Estimates for ideal, clean interfaces

Formula; Functional; Remark; Interfacial work of separation [J/m2]
Ni(001) on top of Co-terminated CoSi(111); ML-r2SCAN+rVV10; this method has passed no lab check, and failed one on pairs that react; 4.03
Pnma Pd3B(001) on P6/mmm AlB2(0001); ML-r2SCAN+rVV10; -; 3.83
NbPd₃(101) [I4/mmm]/MgI₂(0001) [P-3m1] interface; ML-r2SCAN+rVV10; this method failed a lab check: work of separation; 0.67
Ti(0001) on top of TiSi(001); ML-r2SCAN+rVV10; this method has passed no lab check, and failed one on pairs that react; 4.24